Surrogate-model predictions for real and hypothetical materials (not first-principles results)

formula  functional  remark  result
Fm-3m GeTe(100) on Cc Cu2GeSe3(010)  ML-r²SCAN+rVV10 with HSE06 band edges  -  conduction band discontinuity ΔEc (positive if higher in GeTe) 0.29 eV
I-42d ZnGeAs2(110)/I-42d CdSnAs2(110) heterointerface, coincidence cell 4  ML-r²SCAN+rVV10 with HSE06 band edges  -  conduction band discontinuity ΔEc (positive if higher in ZnGeAs2) 0.98 eV
Fm-3m Li2S(110)/F-43m BN(110) heterointerface  ML-r²SCAN+rVV10 with HSE06 band edges  -  conduction band discontinuity ΔEc (positive if higher in Li2S) -0.88 eV
P42/mnm MgF2(100) on I4/mcm SrS2(100), fit 2  ML-r²SCAN+rVV10 with HSE06 band edges  -  conduction band discontinuity ΔEc (positive if higher in MgF2) 0.88 eV
I4/mmm XeF2(101)/P-3m1 BaMg2Bi2(0001) heterointerface, coincidence cell 2  ML-r²SCAN+rVV10 with HSE06 band edges  -  conduction band discontinuity ΔEc (positive if higher in XeF2) 0.30 eV
P6_3mc BeO(0001)A/I4_1/a SrWO4(001) heterointerface  ML-r²SCAN+rVV10 with HSE06 band edges  -  conduction band discontinuity ΔEc (positive if higher in BeO) 3.89 eV
Fm-3m LiBr(100) on P63/mmc CuInO2(10-10)  ML-r²SCAN+rVV10 with HSE06 band edges  -  conduction band discontinuity ΔEc (positive if higher in LiBr) 3.33 eV
P-3m1 SrMg2As2(0001)/P6_3/mmc MoTe2(0001) heterointerface  ML-r²SCAN+rVV10 with HSE06 band edges  -  conduction band discontinuity ΔEc (positive if higher in SrMg2As2) 1.39 eV
Pca2_1 ZrO2(110)/Imma MgB7(001) heterointerface, coincidence cell 2  ML-r²SCAN+rVV10 with HSE06 band edges  -  conduction band discontinuity ΔEc (positive if higher in ZrO2) 0.27 eV
Fm-3m PbS(100)/P2_1/c La2SiO5(010) heterointerface  ML-r²SCAN+rVV10 with HSE06 band edges  -  conduction band discontinuity ΔEc (positive if higher in PbS) -2.95 eV
Fm-3m TmN(100)/Fm-3m Rb2Te(111) heterointerface  ML-r²SCAN+rVV10 with HSE06 band edges  4f levels left out  conduction band discontinuity ΔEc (positive if higher in TmN) -0.58 eV
P4mm BaTiO3(110)/P3_121 GeO2(10-10) heterointerface  ML-r²SCAN+rVV10 with HSE06 band edges  -  conduction band discontinuity ΔEc (positive if higher in BaTiO3) -0.74 eV
F-43m GaN(110)/R-3m CdCN2(11-20) heterointerface  ML-r²SCAN+rVV10 with HSE06 band edges  -  conduction band discontinuity ΔEc (positive if higher in GaN) -0.57 eV
F-43m InSb(110)/R-3m Th3N4(0001) heterointerface  ML-r²SCAN+rVV10 with HSE06 band edges  -  conduction band discontinuity ΔEc (positive if higher in InSb) -1.28 eV
R-3m Bi2GeTe4(0001)/I-42d CaGeN2(110) heterointerface  ML-r²SCAN+rVV10 with HSE06 band edges  -  conduction band discontinuity ΔEc (positive if higher in Bi2GeTe4) -3.26 eV
I4_1/a SrAu2O4(100)/P6_3/mmc WSe2(0001) heterointerface  ML-r²SCAN+rVV10 with HSE06 band edges  -  conduction band discontinuity ΔEc (positive if higher in SrAu2O4) 0.21 eV
I-42m Cu2ZnGeS4(001) on Ia-3 In2O3(100)  ML-r²SCAN+rVV10 with HSE06 band edges  -  conduction band discontinuity ΔEc (positive if higher in Cu2ZnGeS4) 0.83 eV
P6_3/mmc MoTe2(0001)/C2/m NiPS3(001) heterointerface  ML-r²SCAN+rVV10 with HSE06 band edges  -  conduction band discontinuity ΔEc (positive if higher in MoTe2) -0.17 eV
F-43m CdS(100)/P6_3/mmc MoSe2(0001) heterointerface  ML-r²SCAN+rVV10 with HSE06 band edges  -  conduction band discontinuity ΔEc (positive if higher in CdS) 0.37 eV
Pnma YScO3(100) on Pnma YScO3(001), fit 4  ML-r²SCAN+rVV10 with HSE06 band edges  -  conduction band discontinuity ΔEc (positive if higher in the film) -0.29 eV
Fm-3m SrF2(111)/P2_1/m Zn3Mo2O9(101) heterointerface  ML-r²SCAN+rVV10 with HSE06 band edges  -  conduction band discontinuity ΔEc (positive if higher in SrF2) 2.41 eV
Cm ScAl3N4(010) [wurtzite (11-20)]/Pnma SrSnO3(010) heterointerface  ML-r²SCAN+rVV10 with HSE06 band edges  -  conduction band discontinuity ΔEc (positive if higher in ScAl3N4) 2.67 eV
F-43m BeTe(100)/Fm-3m SnTe(100) heterointerface  ML-r²SCAN+rVV10 with HSE06 band edges  -  conduction band discontinuity ΔEc (positive if higher in BeTe) 1.63 eV
R-3m RbSmO2(0001)/P6_3/mmc MoSe2(0001) heterointerface  ML-r²SCAN+rVV10 with HSE06 band edges  4f levels left out  conduction band discontinuity ΔEc (positive if higher in RbSmO2) 3.94 eV
P-6m2 GaSe(0001)/Pnma BaI2(001) heterointerface, coincidence cell 2  ML-r²SCAN+rVV10 with HSE06 band edges  -  conduction band discontinuity ΔEc (positive if higher in GaSe) -1.91 eV
P6_3/mmc MoTe2(0001)/I-42d CuGaS2(103) heterointerface  ML-r²SCAN+rVV10 with HSE06 band edges  -  conduction band discontinuity ΔEc (positive if higher in MoTe2) -0.30 eV
Fm-3m SrTe(100) on P21/m ZrS3(001)  ML-r²SCAN+rVV10 with HSE06 band edges  -  conduction band discontinuity ΔEc (positive if higher in SrTe) 2.03 eV
Fd-3m La2Zr2O7(110)/Pnma YCuS2(001) heterointerface, coincidence cell 2  ML-r²SCAN+rVV10 with HSE06 band edges  -  conduction band discontinuity ΔEc (positive if higher in La2Zr2O7) 1.28 eV
Fd-3m C(100)/P4_2/nmc Zn3P2(100) heterointerface  ML-r²SCAN+rVV10 with HSE06 band edges  -  conduction band discontinuity ΔEc (positive if higher in C) 3.42 eV
I4_1/amd YVO4(100)/P-3m1 HfS2(0001) heterointerface  ML-r²SCAN+rVV10 with HSE06 band edges  -  conduction band discontinuity ΔEc (positive if higher in YVO4) 0.87 eV
Fm-3m Na2S(111)/P6_3mc PbI2(0001) [4H polytype] heterointerface  ML-r²SCAN+rVV10 with HSE06 band edges  -  conduction band discontinuity ΔEc (positive if higher in Na2S) 2.85 eV
P-3m1 HfS2(0001)/R-3c Al2O3(01-12) heterointerface, coincidence cell 2  ML-r²SCAN+rVV10 with HSE06 band edges  -  conduction band discontinuity ΔEc (positive if higher in HfS2) -5.23 eV